Estimated by a model fitted to DFT

Within ML-HSE06, the K_Ge-P_Ge pair in Ge-I is found to have a charge-neutral pair binding energy of 1.75 eV.
A single Cd atom replacing Al immediately neighbouring N at a site normally held by O in theta-Al2O3 (C2/m) was studied in surrogate HSE06, where its reaction energy gain for Cd_Al(+1) + N_O(+2) → Cd_Al–N_O(+3) equals 1.98 eV.